| Crystal | Symmetry | Functional | Cohesive energy (E_coh) [eV per atom] |
|---|---|---|---|
| MnBa3Te2O9 | #164 | ML-DFT (r2SCAN) | 4.81 |